Li2PbSnCl6 (space group R3) was studied in ML-HSE06 hybrid DFT, where its estimated direct gap Eg^dir equals 4.64 eV.
Within ML-r2SCAN meta-GGA, tetragonal Mn6NbS8 (space group I422, no. 97) is found to have a μ0M of 0.004 T.
Within ML-r2SCAN meta-GGA, tetragonal RbCo2As2 (space group I4/mmm, no. 139) is found to have a maximum local moment m_max of 0.79 μB.
Within ML-r2SCAN meta-GGA, tetragonal SrMnTeGe2 (space group I-4m2, no. 119) is found to have a bulk modulus of 49 GPa.
Within ML-r2SCAN meta-GGA, cubic Gd6Sn2AsPd2Pt (space group I-43m, no. 217) is found to have an Im ε_inter at ħω = 3 eV of 11.2.
In0.1875Ga0.8125As0.625Sb0.375/In0.8125Ga0.1875As0.75P0.25 on CdS0.5Se0.5(001) was studied in ML-HSE06+SOC, where its estimated band gap Eg of In0.8125Ga0.1875As0.75P0.25 equals 0.592 eV.
Within ML-r2SCAN shifted to the HSE06 gap, Ca3Cr4O9 (space group Cmm2) is found to have a c-axis refractive index at 589 nm of 2.13.
trigonal Y3Cu2Zn (space group P-3m1, no. 164) was studied in ML-r2SCAN meta-GGA, where its Im ε_inter at ħω = 1.25 eV equals 13.6.